Surrogate-model predictions

ML-estimated HSE06 hybrid DFT predicts that Si on Hf's site next to interstitial C in HfO2 (space group Pca21) has a binding energy (positive if they attract) (Si_Hf(0) + C_i(0) → Si_Hf–C_i(0)) of 2.05 eV.
ML-estimated HSE06 hybrid DFT predicts that the complex formed by Ni on the Be site and Sb on the Be site in bromellite (BeO) has a binding energy (positive if they attract) (Ni_Be(-2) + Sb_Be(-1) → Ni_Be–Sb_Be(-3)) of 0.22 eV.
surrogate HSE06 hybrid DFT gives the complex formed by substitutional Pt and substitutional Ti in Si (remark: shallow levels aren't counted) a transition level above valence band (0/-1) of 0.9 eV.
surrogate HSE06 hybrid DFT gives the complex formed by Ta on the In site and W on the In site in bixbyite In2O3 (space group Ia-3, cubic) a binding energy (positive if they attract) (Ta_In(+2) + W_In(+3) → Ta_In–W_In(+5)) of -1.73 eV.
surrogate HSE06 hybrid DFT gives the complex formed by P on the N site and Y on the Al site in AlN a binding energy (positive if they attract) (P_N(+3) + Y_Al(+1) + h⁺ → P_N–Y_Al(+5)) of 1.2 eV.
ML-HSE06 hybrid DFT predicts that the complex formed by C on the Zn site and Re on the Zn site in cubic SZn has a binding energy (positive if they attract) (C_Zn(+2) + Re_Zn(+2) → C_Zn–Re_Zn(+4)) of -1.21 eV.
surrogate HSE06 hybrid DFT gives the complex formed by B on the Si site and Sc on the Zr site in zircon-type O4SiZr a binding energy (positive if they attract) (B_Si(+1) + Sc_Zr(0) → B_Si–Sc_Zr(+1)) of 0.78 eV.
ML-predicted r2SCAN meta-GGA predicts that I_i migration in AlLaO3 (space group R-3c, rhombohedral) (rhombohedral, charge state -1) has a migration barrier of 1.39 eV.
ML-r2SCAN meta-GGA gives Ti_i migration in HfO4Si (space group I4_1/amd, tetragonal) (zircon-type, charge state +3) a migration barrier of 0.62 eV.
ML-estimated HSE06 hybrid DFT predicts that the complex formed by Al on the Hf site and Be on the Hf site in ordered Hf0.5Zr0.5O2 (space group Pc, monoclinic) (alloy in an ordered configuration) has a binding energy (positive if they attract) (Fermi level at mid-gap) of 0.11 eV.
estimated r2SCAN meta-GGA predicts that vacancy-assisted diffusion of substitutional S on Te sites in TeZn (charge state +1) has a migration barrier of 1.76 eV.
surrogate r2SCAN meta-GGA gives Co_i migration in N2OSi2 (space group Cmc2_1, orthorhombic) (orthorhombic, charge state +2) a migration barrier of 0.39 eV.